Approximate values from a learned model for known or invented materials (not first-principles results).

Q: What does ML-r2SCAN meta-GGA give for tetragonal Be2MgP2 (No. 115) (300 K)?
A: The lattice thermal conductivity along the c axis is 9.2 W/mK.

Task: estimate the ML-r2SCAN+rVV10 shifted to the HSE06 gap result for monoclinic ScCsGeI6 (No. 15).
Answer: predicted absorption onset energy minus bandgap 0.029 eV

Task: estimate the ML-r2SCAN+rVV10 result for monoclinic SbP3Se6 (No. 11).
Answer: elastic stiffness C11 41 GPa

Q: What does ML-r2SCAN meta-GGA give for orthorhombic ScCsBaSeS2 (No. 63)?
A: The electron DOS effective mass is 1.30 m0.

Task: estimate the ML-r2SCAN meta-GGA result for trigonal Ta4Ca5O15 (No. 150).
Answer: calculated density 6.44 g/cm³

Task: estimate the ML-r2SCAN+rVV10 result for cubic ordered HgTe0.25Se0.75 (No. 215).
Answer: interband ε2 at 1.25 eV 4.25

Q: What does ML-r2SCAN meta-GGA give for monoclinic MgHfP2O8 (No. 12)?
A: The mh* along c is 2.93 m0.

Q: What does ML-r2SCAN meta-GGA give for triclinic ordered CaZr0.5Ti0.5SiO5 (No. 2) (300 K)?
A: The lattice thermal conductivity along the c axis is 3.46 W/mK.

Task: estimate the ML-r2SCAN meta-GGA result for monoclinic Au2Ag5Ba4 (No. 10).
Answer: elastic stiffness C33 54 GPa

Task: estimate the ML-r2SCAN+rVV10 with HSE06 band edges result for tetragonal WSi2(001) on orthorhombic Ag2O3(010) (remark: this method failed a lab check).
Answer: barrier height ΦBp 1.49 eV

Q: What does ML-r2SCAN meta-GGA give for hexagonal Sn3Nb2Cu3 (No. 193)?
A: The Young modulus is 156 GPa.

Task: estimate the ML-r2SCAN+rVV10 with HSE06 band edges result for a Rb self-interstitial in monoclinic Sc5RbTe8 (No. 12) (in the growth limit that most favours this defect) (remark: further charges may be stable).
Answer: formation energy E_f of the defect with charge 0 for a Fermi level at the top of the valence band 1.77 eV

Q: What does ML-r2SCAN meta-GGA give for NdCu2Al (P63/mmc)?
A: The ε2 at 633 nm is 13.7.

Task: estimate the ML-r2SCAN meta-GGA result for cubic InAuCuSr (No. 216).
Answer: unscreened Drude plasma energy 5.93 eV

Q: What does ML-r2SCAN meta-GGA give for rhombohedral Pt2Ag7Y3 (No. 166)?
A: The hyperbolic bandwidth is 0.000 eV.

Task: estimate the ML-r2SCAN meta-GGA result for tetragonal NiGePdS3 (No. 113).
Answer: intensity reflection coefficient at 450 nm 35.0 %